Read every value below as a machine-learned estimate of what the stated method would give, not as a calculation or measurement. Some random noise has been added.

Turning to an Au dopant on a Ge site complexed with the H interstitial (Au_Ge–H_i) in zinc-blende SiGe (F-43m, ordered arrangement of the alloy atoms), the ML-HSE06 complex binding energy for neutral pair from neutral constituents (isolated defects minus complex) amounts to about 1.4 eV.
In the case of a Mg–F defect pair (MgGe–FGe) in Ge (germanium), the complex binding energy (neutral defects, positive means attraction) from ML-HSE06 is about 2.7 eV.
If you need the pair binding energy for Au on the W sublattice immediately neighbouring Fe at a site normally held by W in 1L-WS<sub>2</sub> (remark: all defects neutral), ML-HSE06 gives 1.4 eV.
Using ML-HSE06, we find that the association energy (neutral defects, isolated defects minus complex) for the Sc_i-Ga_Si associate in silicon-I is 1.7 eV.
Turning to a Li interstitial complexed with a substitutional Sb atom (Li_i–Sb_Ge) in germanium, the ML-HSE06 association energy (energy cost of separating the pair) for neutral defects amounts to 0.68 eV.
Property: binding energy (positive if they attract) (between neutral defects); system: the F–Sr complex (FGe–SrSi) in zinc blende Si0.5Ge0.5 (F-43m, an ordered alloy); ML-HSE06 value: about 4.0 eV.
Modelling Cl on Si's site next to Sb on Si's site in diamond cubic Si (Fd-3m) with ML-HSE06, one finds that the pairing energy (positive = bound) for neutral defects is about 1.3 eV.
